Machine-learning estimates, not calculations

compound	system	method	remark	E(6+/4+) - E_VBM [eV]
corundum (alumina)	B–C complex (B_Al–C_O)	ML-predicted HSE06 hybrid DFT	shallow levels aren't counted	0.86